Output of a DFT surrogate for materials that may not exist:

| compound | symmetry | system | theory | remark | result |
|---|---|---|---|---|---|
| a-SiO2/(Sc,Mg)Ox/a-HfO2 (Sc:Mg = 75:25 in the interlayer) | - | - | ML-DFT (r2SCAN) | a learned potential made the glass; this method failed a lab check; the HfO2 is largely crystalline | shift in threshold voltage -0.185 V |
| trigonal AgCl6RbW | P312 | - | ML-r2SCAN+U+rVV10 | - | ΔHf -1.22 eV per atom |
| monoclinic Ag2In2S3Te | C2 | - | ML-DFT (r2SCAN) | - | isotopically pure average lattice thermal conductivity at 300 K (r2SCAN, BTE) 0.68 W/(m·K) |
| cubic Mg2ScY | Fm-3m | - | ML-DFT (r2SCAN) | - | bulk modulus B0 46.8 GPa |
| tetragonal FeIr2Th | P4/mmm | - | ML-DFT (r2SCAN) | - | unscreened plasma frequency 4.15 eV |
| monoclinic Co2NiO8V2 | C2/m | - | ML-r2SCAN+U and HSE06 | - | static dielectric constant 10.3 |
| monolayer SnS in contact with TiTe2 | - | - | ML-r2SCAN+rVV10 | - | unrelaxed W_sep 0.33 J m-2 |
| a-SiO2/(Dy,In)Ox/a-HfO2 (Dy:In = 50:50 in the interlayer) | - | - | ML-DFT (r2SCAN) | a learned potential made the glass; this method failed a lab check; the HfO2 is largely crystalline | shift in threshold voltage -0.249 V |
| LaB6 on Ga2AsSb(001) | - | - | ML-DFT (r2SCAN) | - | interfacial energy per unit area (γ_int) 1.01 J m-2 |
| amorphous Si7Te79S14 | - | - | ML-r2SCAN+D3 | a learned potential made the glass | predicted band gap (tail states excluded) 0.99 eV |
| amorphous Si59Al35Ti6 oxynitride with 30% N | - | - | ML-DFT (r2SCAN) | a learned potential made the glass | static k value 7.40 |
| hexagonal AgGaSc | P6_3/mmc | - | ML-DFT (r2SCAN) | - | predicted band-gap energy 0.00 eV |
| monoclinic Ba2F4MoO3 | Cc | at 300 K | ML-DFT (r2SCAN) | - | κL (isotopically pure) 1.19 W/(m·K) |
| tetragonal PdScV2 | P4_2/mmc | (001) slab | ML-DFT (r2SCAN) | - | work function 3.47 eV |
| C14H8S4 | Cc | - | ML-r2SCAN+rVV10 | - | bulk modulus B0 12.0 GPa |
| non-crystalline Y42.9O42.9N14.3 | - | - | ML-DFT (r2SCAN) | a learned potential made the glass | static k value 19.9 |
| monolayer GeSe in contact with Co(0001) | - | - | ML-r2SCAN+rVV10 | - | unrelaxed W_sep 2.50 J m-2 |
| AgMnGe2O6 | C2/c | (22-1) surface, from the bulk band edges | ML-r2SCAN+U | - | ionization potential 6.43 eV |
| triclinic Rb2SSe4 | P-1 | - | ML-hybrid DFT (HSE06) | - | predicted band-gap energy 1.65 eV |
| monoclinic AsBr5K2 | C2 | - | ML-r2SCAN+rVV10 | - | electron effective mass m* 0.76 m_e |
| tetragonal CuFeO5SrY | P4mm | - | ML-PBEsol+U | - | static dielectric constant 20.0 |
| orthorhombic ordered Al2.5In2.5Te3 | Imm2 | - | ML-r2SCAN+rVV10 | - | predicted band-gap energy 0.04 eV |
| monoclinic Mg2S4SeZn3 | Cm | (010) slab | ML-r2SCAN+rVV10 | - | ionization potential 6.42 eV |
| monoclinic Br6Cs2NaY | P2_1/c | - | ML-hybrid DFT (HSE06) | - | predicted band-gap energy 5.64 eV |
| hexagonal BaGa2Pd3 | P6/mmm | - | ML-DFT (r2SCAN) | - | predicted band-gap energy 0.00 eV |
| non-crystalline La-Al-Si-Ti-O (cation ratio La:Al:Si:Ti = 67:20:8:5) | - | - | ML-DFT (r2SCAN) | a learned potential made the glass | formation energy per atom -3.46 eV per atom |
| orthorhombic O4SeTe | Pmmn | - | ML-r2SCAN+rVV10 | - | ΔHf -0.91 eV per atom |
| monolayer InSe in contact with Ir(111) | - | - | ML-r2SCAN+rVV10 | - | unrelaxed W_sep 0.91 J m-2 |
| triclinic C11H9AuCl3P | P-1 | - | ML-r2SCAN+rVV10 | - | electron effective mass m* 3.3 m_e |
| SrCu9Ge4 | I4/mcm | (213) surface | ML-DFT (r2SCAN) | - | work function 4.09 eV |
| triclinic Cs12Li3Sn16Sr | P1 | - | ML-DFT (r2SCAN) | - | isotopically pure average lattice thermal conductivity at 300 K (r2SCAN, BTE) 0.240 W/(m·K) |
| YZrCS | P-3m1 | - | ML-DFT (r2SCAN) | - | shear elastic modulus 100 GPa |